Machine-learning estimates, not calculations

Fm-3m Ag(110) on Pm-3m FeCo(110) by surrogate r2SCAN+rVV10 → work of separation per unit area 2.81 J/m^2
film of cubic GaP(100) on monoclinic Bi$_{2}$In$_{4}$S$_{9}$(001) by surrogate r2SCAN+rVV10 → work of separation per unit area 0.81 J/m^2
film of bcc W(110) on scheelite-type SrZnF$_{4}$(112) by surrogate r2SCAN+rVV10 (remark: this method failed a lab check: work of separation) → work of separation per unit area 1.14 J/m^2
film of rhombohedral NaYS$_{2}$(0001) on orthorhombic Bi$_{2}$O$_{2}$S(021) by surrogate r2SCAN+rVV10 → work of separation per unit area 0.82 J/m^2